Mg2HfZn6 (P6/mmm) by ML-r2SCAN => resistivity times mean free path along worst axis 14.9 ×10⁻¹⁶ Ω m²
Sr₂NiIr₃ (Fmmm, No. 69) by ML-r2SCAN => resistivity times mean free path along worst axis 111 ×10⁻¹⁶ Ω m²
RbZr₃N₄ (P6₃/mmc, No. 194) by ML-r2SCAN => resistivity times mean free path along worst axis 195 ×10⁻¹⁶ Ω m²
Sc₂InSe (R-3m, No. 166) by ML-r2SCAN => resistivity times mean free path along worst axis 23.6 ×10⁻¹⁶ Ω m²
Ti₅MoSn₂ (I4/mmm, No. 139) by ML-r2SCAN => resistivity times mean free path along worst axis 22.0 ×10⁻¹⁶ Ω m²
Ga₂Sb (P4/nmm, No. 129) by ML-r2SCAN => resistivity times mean free path along worst axis 14.7 ×10⁻¹⁶ Ω m²
CaZr₂Ge₉ (P4/mmm, No. 123) by ML-r2SCAN => resistivity times mean free path along worst axis 11.2 ×10⁻¹⁶ Ω m²
Sr₄Rh₃Au (Pmm2, No. 25) by ML-r2SCAN => resistivity times mean free path along worst axis 71 ×10⁻¹⁶ Ω m²